compound; theory; remark; formation energy per atom (E_form) [eV atom⁻¹]
amorphous Si41Ti33Zr26 oxide; ML-r2SCAN+rVV10; a learned potential made the glass; -3.22
melt-quenched amorphous Cr64Zr28Ti8; ML-r²SCAN; a learned potential made the glass; 0.32
glassy Sn56C25N7H12 (2.078 g/cc); ML-r2SCAN+rVV10; a learned potential made the glass; 0.21
glassy Se38S62; ML-r2SCAN+rVV10; a learned potential made the glass; 0.09
amorphous Zr89Si11 oxide; ML-r2SCAN+rVV10; a learned potential made the glass; -3.59
amorphous Al31Si26Y22B21 oxide; ML-r2SCAN+rVV10; a learned potential made the glass; -3.17
glassy Ge14As41Sb10Te35; ML-r2SCAN+rVV10; a learned potential made the glass; 0.09
glassy Hf0.67La0.29Y0.04O0.861N0.649; ML-r2SCAN+rVV10; a learned potential made the glass; -2.84
glassy 63.9Ga2O3·16.4HfO2·11.5ZnO·8.2SnO2; ML-r2SCAN+rVV10; a learned potential made the glass; -2.17
glassy Si28C68O4 (2.133 g/cc); ML-r2SCAN+rVV10; a learned potential made the glass; 0.37
glassy B40N32H28 (2.009 g/cc); ML-r2SCAN+rVV10; a learned potential made the glass; -0.59
amorphous Ge59Te32Co9 oxide; ML-r2SCAN+rVV10; a learned potential made the glass; -1.52
amorphous Al47La40Hf8Si5 oxynitride with 25% N; ML-r2SCAN+rVV10; a learned potential made the glass; -2.94
amorphous C52P48 at 2.582 g/cm³; ML-r2SCAN+rVV10; a learned potential made the glass; 0.28
amorphous Si45Zr38Ta12Pb5 oxide; ML-r2SCAN+rVV10; a learned potential made the glass; -3.16
amorphous Ge61Se39; ML-r2SCAN+rVV10; a learned potential made the glass; -0.03
glassy 34.3SiO2-30.9WO3-14.3Ta2O5-20.6PbO (mol%); ML-r2SCAN+rVV10; a learned potential made the glass; -2.57
glassy 45.4Al2O3-31.9SiO2-14.3B2O3-8.4La2O3 (mol%); ML-r2SCAN+rVV10; a learned potential made the glass; -3.12
amorphous Hf54La39Al7 oxide; ML-r2SCAN+rVV10; a learned potential made the glass; -3.74
amorphous Al50B33Ba17 oxide; ML-r2SCAN+rVV10; a learned potential made the glass; -3.05
glassy 51.7SnO2-18.4Ga2O3-17.7In2O3-12.2ZnO (mol%); ML-r2SCAN+rVV10; a learned potential made the glass; -1.81
glassy 66.7TeO2-33.3Bi2O3 (mol%); ML-r2SCAN+rVV10; a learned potential made the glass; -1.23
amorphous Si47Ca40B13 oxide; ML-r2SCAN+rVV10; a learned potential made the glass; -3.11
amorphous Ni52Hf48 oxide; ML-r2SCAN+rVV10; a learned potential made the glass; -2.91
glassy Bi25Sb75; ML-r2SCAN+rVV10; a learned potential made the glass; 0.07
amorphous In75Al13Zn8Sn4 oxide; ML-r2SCAN+rVV10; a learned potential made the glass; -1.95
glassy Si9C91 (2.525 g/cc); ML-r2SCAN+rVV10; a learned potential made the glass; 0.57
glassy 62.4ZrO2-31.7GeO2-5.8Ga2O3 (mol%); ML-r2SCAN+rVV10; a learned potential made the glass; -2.91
amorphous Hf60P25W15 oxide; ML-r2SCAN+rVV10; a learned potential made the glass; -3.11
amorphous Te66N17Nb14La3 oxide; ML-r2SCAN+rVV10; a learned potential made the glass; -1.47
glassy Zn14Te73Se5S8; ML-r2SCAN+rVV10; a learned potential made the glass; -0.04
amorphous Ti56Si27La17 oxynitride with 48% N; ML-r2SCAN+rVV10; a learned potential made the glass; -2.42